Estimated by a model fitted to DFT

At the ML-predicted r2SCAN+rVV10 level, the AlB2-type YSi2(10-10)/CdP2(100) interface (remark: this method failed a lab check: work of separation) shows a work of separation W_sep of 0.75 J/m².
At the ML-predicted r2SCAN+rVV10 level, the Co2MnSn(100)/KZnF3(100) interface (remark: this method failed a lab check: work of separation) shows a work of separation W_sep of 1.64 J/m².
According to ML-predicted r2SCAN+rVV10, the NbGe2(10-10)/Pb(100) interface has a work of separation W_sep of 1.49 J/m².
According to ML-predicted r2SCAN+rVV10, the Pt3Te4(0001)/AlB2-type YSi2(10-10) interface has a work of separation W_sep of 0.57 J/m².